Machine-learning estimates, not calculations

Task: estimate the ML-r2SCAN+rVV10 result for Fd-3m MgCu2(110) on Imm2 Cu2SnTe3(010).
Answer: work of separation 1.6 J m⁻²

Task: estimate the ML-r2SCAN+rVV10 result for CaZn₂P₂(101̄1) (P3̄m1) grown on Ge(100) (Fd3̄m).
Answer: work of separation 0.8 J m⁻²

Task: estimate the ML-r2SCAN+rVV10 result for W(110) (Pm3̄n) grown on LaSb₅O₁₂(101̄4) (R3̄m) (remark: this method failed a lab check: work of separation).
Answer: work of separation 3.1 J m⁻²

Q: What does ML-r2SCAN+rVV10 give for LuVO₄(100) (I4₁/amd) grown on KO(110) (Cmce)?
A: The work of separation is 1.1 J m⁻².

Q: What does ML-r2SCAN+rVV10 give for Os(0001) on MgF2(100) (rutile structure) (remark: this method failed a lab check: a work of adhesion's change between two substrates)?
A: The work of separation is 0.5 J m⁻².

Q: What does ML-r2SCAN+rVV10 give for Pm-3m ScAl3(100) on Pm-3m CoAl(110)?
A: The work of separation is 3.6 J m⁻².

Q: What does ML-r2SCAN+rVV10 give for Mo(110) (Im3̄m) grown on TiRu(111) (Pm3̄m)?
A: The work of separation is 4.8 J m⁻².

Q: What does ML-r2SCAN+rVV10 give for Fm-3m Rh(100) on Pnma CaSnO3(100) (remark: this method failed a lab check: work of separation)?
A: The work of separation is 2.5 J m⁻².

Q: What does ML-r2SCAN+rVV10 give for Pm-3m CoAl(110) on Fm-3m RaF2(111) (remark: this method failed a lab check: work of separation)?
A: The work of separation is 0.9 J m⁻².

Q: What does ML-r2SCAN+rVV10 give for Pmmn Cu3Sn(001) on R32 Ni3S2(10-11)?
A: The work of separation is 1.2 J m⁻².

Task: estimate the ML-r2SCAN+rVV10 result for Cr(110) (Im3̄m) grown on Co₂FeAl(100) (Fm3̄m).
Answer: work of separation 4.6 J m⁻²

Q: What does ML-r2SCAN+rVV10 give for P6/mmm CoSn(10-10) on P-3m1 HfSe2(0001) (remark: this method failed a lab check: work of separation)?
A: The work of separation is 0.9 J m⁻².

Task: estimate the ML-r2SCAN+rVV10 result for TmNiSb(110) (F4̄3m) grown on SiSe₂(010) (Ibam).
Answer: work of separation 0.8 J m⁻²

Q: What does ML-r2SCAN+rVV10 give for Ag₂F(101̄0) (P3̄m1) grown on HgCdTe₂(001) (P4̄m2) [zincblende (100)] (remark: this method failed a lab check: work of separation)?
A: The work of separation is 0.7 J m⁻².

Task: estimate the ML-r2SCAN+rVV10 result for Ta₂C(0001) (P3̄m1) grown on KPrS₂(0001) (R3̄m) (remark: this method failed a lab check: work of separation).
Answer: work of separation 0.5 J m⁻²

Task: estimate the ML-r2SCAN+rVV10 result for Rb₂PtS₂(011) (Immm) grown on RbNdO₂(0001) (R3̄m).
Answer: work of separation 0.6 J m⁻²